Surrogate-model predictions for materials that may not exist (not calculations).

Calculations on Ba3Sr4La9Rh2Au2 (Fm-3m, cubic) with ML-r²SCAN yield a bulk elastic modulus of 22.7 GPa.
Calculations on intermetallic CaPt2Ag4 (I4/mmm, tetragonal) with ML-r²SCAN yield a bulk elastic modulus of 114 GPa.
Calculations on intermetallic Ti3Pd2Pt (P4/mmm, tetragonal) with ML-r²SCAN yield a bulk elastic modulus of 177 GPa.
Calculations on Zr4Sc2BiSb2C3 (P1, triclinic) with ML-r²SCAN yield a bulk elastic modulus of 112 GPa.
With ML-GGA-PBEsol, we obtain for the indium germanide InGe (P63/mmc, hexagonal) a bulk elastic modulus of 54 GPa.
With ML-r2SCAN+U+rVV10, we obtain for Al2TiCl8 (C2/c) a bulk elastic modulus of 11.6 GPa.
Calculations on HfHgSe2S (P63mc, hexagonal) with ML-r2SCAN+rVV10 yield a bulk elastic modulus of 42.9 GPa.
With ML-r²SCAN, we obtain for BeTl2SiSb4 (P2/c, monoclinic) a bulk elastic modulus of 37.5 GPa.
Calculations on intermetallic Sr3Re4In2 (Cmme, orthorhombic) with ML-r²SCAN yield a bulk elastic modulus of 59 GPa.
Calculations on intermetallic La2Al2Pt7Rh (Pmmn, orthorhombic) with ML-r²SCAN yield a bulk elastic modulus of 163 GPa.
Calculations on intermetallic In4Bi5 (C2/m, monoclinic) with ML-r²SCAN yield a bulk elastic modulus of 39.3 GPa.
With ML-r²SCAN, we obtain for the hafnium tantalum molybdenum selenide Hf3Ta5Mo2Se10 (Ima2, orthorhombic) a bulk elastic modulus of 109 GPa.